Machine-learning estimates, not calculations

beta-trisilicon tetranitride, silicon vacancy neighboring vanadium at an interstitial site | ML-estimated hybrid DFT (HSE06) | binding energy (V_Si^-2 + vanadium_i^+1 → (V_Si–vanadium_i)^-1, positive = bound) 5.4 eV
SiGe, ordered as zinc blende (the real alloy is random), extra H atom between lattice sites directly beside interstitial Li | estimated HSE06 | binding energy (positive if they attract) (H_i(-1) + Li_i(+1) → H_i–Li_i(0)) 0.79 eV
silicon, Se_Si-Be_i pair | ML-estimated HSE06 | pair binding energy at total charge +2 0.82 eV
monoclinic HfO2 in P21/c, N interstitial paired with In on the Hf sublattice at nearest-neighbour distance | ML-predicted HSE06 | association energy for In_Hf(-1) + N_i(+2) → In_Hf–N_i(+1) 0.93 eV
θ-Al2O3, Ge on the Al site next to interstitial H | estimated HSE06 | fixed-charge binding energy for Ge_Al(-1) + H_i(-1) → Ge_Al–H_i(-2) -0.15 eV
3C-SiC, Ge_Si-V_Si pair | ML-HSE06 | binding energy evaluated at mid-gap -0.03 eV
w-AlN, single Ni interstitial with Sn at a site normally held by Al as its nearest neighbour | ML-HSE06 | fixed-charge binding energy (q = +3) -1.4 eV
baddeleyite (ZrO2), single Cu atom replacing Zr directly beside N at a site normally held by O | ML-predicted HSE06 | binding energy (positive if they attract) (Cu_Zr(-1) + N_O(+1) → Cu_Zr–N_O(0)) 2.54 eV
rutile SnO2, nearest-neighbour configuration of Br on the O sublattice and Sc substituting for Sn | estimated HSE06 | charge-neutral pair binding energy 2.89 eV
diamond, nearest-neighbor pair of a Sb atom occupying a C site and La in place of one C atom | ML-HSE06 | binding energy evaluated at mid-gap 0.99 eV
diamond-cubic Ge, extra, interstitial fluorine atom beside a B_Ge substitution | estimated HSE06 | binding energy (positive if they attract) (Fermi level at mid-gap) 0.21 eV
rhombohedral LaAlO3 in R-3c, Sb on La's site next to interstitial H | estimated HSE06 | complex binding energy with E_F at mid-gap 0.28 eV
rock-salt MgO, N-on-O substitution adjacent to Li at a site normally held by Mg | ML-estimated HSE06 | pair binding energy (Li_Mg(-1) + N_O(-1) → Li_Mg–N_O(-2)) -0.65 eV
ZrSiO4 in I41/amd, nearest-neighbor pair of Ge on the Si site and a Be_Zr substitution | estimated HSE06 | defect-pair binding energy for Be_Zr(+1) + Ge_Si(+1) → Be_Zr–Ge_Si(+2) 0.59 eV
alpha-BeO, first-neighbour pair formed by Hf occupying one Be site and the Ba-on-Be substitution | estimated HSE06 | binding energy (attraction positive) for Ba_Be(+1) + Hf_Be(+2) → Ba_Be–Hf_Be(+3) -0.71 eV
α-GaN, Zr_Ga-Cl_i pair | estimated HSE06 | binding energy (attraction positive) for Zr_Ga(+1) + Cl_i(0) → Zr_Ga–Cl_i(+1) 0.51 eV
bixbyite In2O3 in Ia-3, single As atom replacing In and Mg on the In sublattice on neighbouring sites | ML-predicted HSE06 | binding energy, neutral complex from neutral partners 2.16 eV
rutile GeO2, 1NN complex of the N-on-O substitution with a single Ag atom replacing Ge | ML-estimated HSE06 | complex binding energy with E_F at the conduction band's bottom -1.41 eV
zinc-blende GaP in F-43m, Ca in place of one Ga atom paired with Li at a Ga site | ML-predicted HSE06 | charge-conserving binding energy for Ca_Ga(-1) + Li_Ga(0) + h⁺ → Ca_Ga–Li_Ga(0) 0.62 eV
bulk 2H-MoS2, nearest-neighbor pair of a copper interstitial and a Cl_S substitution | ML-estimated HSE06 | binding energy (positive if they attract) (Cl_S(0) + Cu_i(+1) → Cl_S–Cu_i(+1)) 0.07 eV
wurtzite ZnO in P63mc, arsenic in place of one oxygen atom next to a H_i interstitial | ML-estimated HSE06 | energy released by the reaction As_O(0) + H_i(+1) → As_O–H_i(+1) 0.38 eV
hexagonal La2O3, nitrogen atom occupying an oxygen site beside silver in place of one lanthanum atom | ML-estimated HSE06 | binding energy at E_F = mid-gap 0.01 eV
α-quartz SiO2, nearest-neighbor pair of a rhenium atom occupying a silicon site and arsenic substituting for silicon | ML-predicted HSE06 | E_B (neutral) 1.86 eV
beta-Ga2O3 in C2/m, O atom at an interstitial site beside Se replacing an O atom | surrogate HSE06 | neutral-state association energy 0.38 eV
cubic AlAs, single Br atom replacing As next to an extra H atom between lattice sites | ML-estimated HSE06 | complex binding energy, Br_As(0) + H_i(-1) → Br_As–H_i(-1) 0.55 eV
zinc-blende CdTe, C on Cd's site next to interstitial H | ML-predicted HSE06 | binding energy of the -1 complex 1.48 eV
bulk 2H-WS2, Al atom occupying a W site paired with La substituting for W | ML-predicted HSE06 | binding energy in the neutral charge state 1.49 eV
ZB GaAs, 1NN complex of a single As interstitial with the Ge_Ga substitutional defect | ML-HSE06 | binding energy (positive if they attract) (between neutral defects) 1.09 eV
InGaZnO4 in P2/m, B atom occupying a Ga site paired with Mn at a Ga site, an ordered alloy | ML-predicted HSE06 | E_B (neutral) 0.16 eV
zinc-blende BAs, O_As-Cl_i pair | ML-predicted HSE06 | complex binding energy with E_F at the valence band's top 0.95 eV
HfZrO4 in Pc, Zr on the O sublattice in the first coordination shell of a single Sr atom replacing Hf, an ordered alloy | ML-estimated HSE06 | Fermi-level-dependent binding energy at the host's own trapped hole's level 0.64 eV
CuAu-I ordered InGaAs2, complex of Mg substituting for In and a Cr atom at an interstitial site, an ordered alloy | ML-HSE06 | pair binding energy for a Fermi level at the valence band's top 0.83 eV